These calculated values have been blurred a little, so none is exact

When a fluorine-on-oxygen substitution adjacent to a phosphorus-on-silicon substitution (F<sub>O</sub>–P<sub>Si</sub>) in zircon-type HfSiO<sub>4</sub> is calculated with approximate hybrid DFT (HSE06) (remark: some electrons of F_O–P_Si(-6) may be the host's own; F_O–P_Si(-6) may not be converged; the host may rearrange around F_O–P_Si(-6)), the (4-/6-) thermodynamic transition level above the valence band edge is 6.69 eV.
When a titanium-on-hafnium substitution adjacent to interstitial hydrogen (Ti<sub>Hf</sub>–H<sub>i</sub>) in m-HfO<sub>2</sub> is calculated with approximate hybrid DFT (HSE06), the (0/2-) thermodynamic transition level above the valence band edge is 4.97 eV.
We ran approximate hybrid DFT (HSE06) on a fluorine-on-oxygen substitution adjacent to a lithium-on-gallium substitution (F<sub>O</sub>–Li<sub>Ga</sub>) in monoclinic Ga<sub>2</sub>O<sub>3</sub> and found that its (+/0) thermodynamic transition level above the valence band edge is 0.93 eV.
When a fluorine-on-oxygen substitution adjacent to a niobium-on-zirconium substitution (F<sub>O</sub>–Nb<sub>Zr</sub>) in monoclinic ZrO<sub>2</sub> is calculated with approximate hybrid DFT (HSE06), the (+/0) thermodynamic transition level above the valence band edge is 4.63 eV.
We ran approximate hybrid DFT (HSE06) on a vacant oxygen site (Va<sub>O</sub>) in C-type Y<sub>2</sub>O<sub>3</sub> (remark: at or just beyond a band edge in HSE06) and found that its (-/2-) thermodynamic transition level above the valence band edge is 5.91 eV.
When a calcium-on-aluminum substitution adjacent to a zirconium-on-aluminum substitution (Ca<sub>Al</sub>–Zr<sub>Al</sub>) in α-Al<sub>2</sub>O<sub>3</sub> [R-3c] is calculated with approximate hybrid DFT (HSE06), the (2+/+) thermodynamic transition level above the valence band edge is 0.44 eV.
When a carbon-on-nitrogen substitution adjacent to an oxygen-on-nitrogen substitution (C<sub>N</sub>–O<sub>N</sub>) in beta-Si<sub>3</sub>N<sub>4</sub> is calculated with approximate hybrid DFT (HSE06) (remark: C_N–O_N(-1) has rearranged away from the named sites; the host may rearrange around C_N–O_N(-1)), the (0/-) thermodynamic transition level above the valence band edge is 4.28 eV.
When a hafnium-on-indium substitution adjacent to interstitial fluorine (Hf<sub>In</sub>–F<sub>i</sub>) in bixbyite In<sub>2</sub>O<sub>3</sub> is calculated with approximate hybrid DFT (HSE06) (remark: Hf_In–F_i can rearrange into a lower defect), the (+/0) thermodynamic transition level above the valence band edge is 1.01 eV.